According to ML-r²SCAN, the TiRh3/BeTe(001) contact has an interface energy E_int of 0.6 J m⁻².
According to ML-HSE, the (111) C13H9ClF5N surface (space group Pc) (from the bulk band edges) has a valence band maximum below the vacuum level of 6.8 eV.
According to ML-r²SCAN, SrAl2Te4 (space group I4/m) has a formation enthalpy of -1.0 eV/atom.
At the ML-r²SCAN level, Sc3OsCu2 (space group P-3m1) shows an unscreened plasma frequency of 4.2 eV.